Estimates, from a fitted model

# ML-estimated energy gap [electronvolts]; ML-estimated melting temperature [K]; ML-estimated bulk modulus [gigapascals]; ML-estimated low-frequency dielectric constant; ML-estimated shear modulus [GPa]
Be2 Sr3 Te7 Zn2 | 1.95, 1300, 38.3, 12.8, 20.3
Fe2Re2SeO9 | 1.86, 1000, 47.9, 8.9, 24.5
CsHo0.7Lu0.3Te3O8 | 3.55, 1200, 37.1, 16.1, 21.4
GaSb0.9Bi0.1 | 0.44, 880, 57, 16.8, 31.6
Al0.2B0.8VTe2O8 (space group P2_1/c) | 2.76, 980, 44.0, 17.4, 32.1
Co1 Li2 S8 Si3 | 2.58, 1100, 34.5, 7.9, 17.9
As3 Li5 Si1 | 1.75, 1300, 40.5, 12.7, 31.7
Rb3Bi1.95Sb0.05Br9 | 2.53, 880, 13.6, 13.1, 7.0
Lu0.21Tm0.79VO4 | 3.66, 2000, 140, 11.0, 55
Li4Sr0.8Ca0.2P2 | 2.04, 1400, 42.3, 15.1, 36.8
ErFeSb2S7.6Se0.4 | 1.12, 990, 37.0, 21.6, 21.7
Sc0.75Lu3.25Zr3O12 | 5.06, 2500, 174, 27.2, 92
Ir1 O4 Rb4 | 1.07, 1000, 33.0, 8.8, 13.7
Fe1 O8 Rb1 W2 (space group P2/c) | 2.33, 1300, 54, 11.9, 27.3
Ba1.34Sr0.66CuWS6 (space group I4/m) | 1.56, 1300, 44.0, 14.1, 22.2
Fe1 La1 S3 (space group Pnma) | 0.56, 1500, 75, 25.4, 33.5
H9 Li2 Re1 | 5.00, 550, 22.5, 7.9, 16.1
Lu0.8Tm0.2VO4 | 3.68, 2000, 143, 10.8, 55
Ba1.6Ca0.4ScPO6 (space group Fm-3m) | 5.20, 2100, 139, 17.8, 82
B1 Br2 K1 Ni2 O3 | 3.49, 1200, 30.5, 5.2, 16.0
Cs2AgBiBr5.6I0.4 | 2.20, 810, 22.8, 12.9, 8.8
Br3 Rh1 | 1.50, 730, 23.5, 6.4, 13.4
Ba2 Ga3 Ho1 O8 | 4.73, 1900, 96, 12.2, 43.9
Ga1 S8 Sr2 Ta1 W1 | 1.59, 1500, 46.3, 13.7, 23.9